However they are worded, all statements below give machine-learned estimates of the named method's results, not calculations or measurements. Some random noise has been added.

The impurity-modified work of separation that ML-predicted r2SCAN+rVV10 assigns to W(110) bonded to CaZrO3(001) with S at 6.5 atoms per nm² in between (remark: this method failed a lab check: a work of adhesion's change between two substrates) is 0.5 J/m².
As for a vacancy decorated with three P on adjacent substitutional sites in diamond-cubic Ge (Fd-3m) with a single Ta interstitial attached (remark: all defects neutral), the binding energy of the added interstitial with ML-predicted HSE06 comes out at 3.38 eV.
[ML-predicted r2SCAN] The best-site segregation energy (interface minus semiconductor interior) for Sn substituting for Si at an interface site in the ScIn3/Si(100) stack (remark: an idealized interface) is -0.5 eV.
In this work, the pair binding energy for neutral pair from neutral constituents (energy cost of separating the pair) for a substitutional Mn impurity adjacent to the Cl interstitial in Si at the ML-predicted HSE06 level is 0.8 eV.
If ML-predicted HSE06 is used for a defect pair in 1L MoS2 with Cl substituting for S next to Si occupying one S site, the resulting defect-pair binding energy (all species neutral, positive for attraction) is about 1.84 eV.
The ML-predicted r2SCAN value of the relaxed adhesion energy (work per area to split the interface, minimized over which surface keeps the impurity) for V(110) bonded to V-terminated V2AlC(0001) with 11.3 atoms/nm² of Cl in between (remark: not checked against measurements) is 1.0 J/m².
ML-predicted HSE06 predicts the binding energy E_b for neutral pair from neutral constituents (isolated defects minus complex) for a tin atom occupying a silicon lattice site next to zirconium in an interstitial position (Sn_Si–Zr_i) in zircon-type HfSiO4 to be 2.7 eV.
With the ML-predicted HSE06 functional, the E_bind (neutral pair from neutral constituents, > 0 is attractive) for the antimony–nickel complex (Sb_Ge–Ni_Ge) in Ge works out to 1.50 eV.
If you need the binding energy of the complex for neutral pair from neutral constituents (positive means attraction) for the complex formed by vanadium in an interstitial position and an O vacancy defect in o-hafnium oxide (Pca2_1), ML-predicted HSE06 gives about 1.41 eV.
Property: dopant segregation energy (positive if the dopant prefers the semiconductor interior to every interface site); system: an interstitial Ti atom at the plane of contact between TaPd3 and Ge(111) (remark: an idealized interface); ML-predicted r2SCAN value: -2.5 eV.
Going by ML-predicted HSE06, the pairing energy (neutral pair from neutral constituents, positive if bound) for a vacancy on the O sublattice next to an Au interstitial in rhombohedral LaAlO3 (No. 167) should be 7.53 eV.
The entry for Cr on Si's site next to interstitial Pt in zinc-blende SiGe (F-43m, an ordered alloy) records the ML-predicted HSE06 pair binding energy (isolated defects minus complex) for neutral defects as 1.75 eV.
If you need the stepwise interstitial binding energy for diamond-cubic Ge (No. 227) containing the Hf_i defect attached to a vacant site bordered by two Si in substitutional positions (remark: all defects neutral), ML-predicted HSE06 gives 3.6 eV.
Within the ML-predicted r2SCAN approximation, the interfacial work of separation (both surfaces relaxed, impurity retained by the one that binds it more strongly) for Pd(111) deposited over 8.3 atoms/nm² of F on Mo2C(101) (remark: not checked against measurements) takes the value about 0.4 J/m².
The ML-predicted r2SCAN+rVV10 data give the relaxed separation work (lower of the values for leaving the impurity on the film or on the substrate) for the Pb(111)/MoSi2(001) junction incorporating 13.7 atoms/nm² of N (remark: this method has passed no lab check, and failed one on pairs that react) as 0.8 J/m².
The short answer is that the ML-predicted HSE06 pair binding energy (energy released on pairing) for neutral pair from neutral constituents for As on Ti's site next to interstitial C in rutile TiO2 (P42/mnm) is 2.2 eV.
For one Au atom adsorbed on the sheet next to a single Ni atom replacing Mo in 1L MoS2, the ML-predicted HSE06 defect-pair binding energy (all species neutral, positive for attraction) is 1.4 eV.
Checked the ML-predicted r2SCAN relaxed adhesion energy (work per area to split the interface, minimized over which surface keeps the impurity) for LaAlO3(10-14) coated with Rh(111), with Mg at 0.40 monolayer coverage at the boundary (remark: not checked against measurements) and got 1.14 J/m².
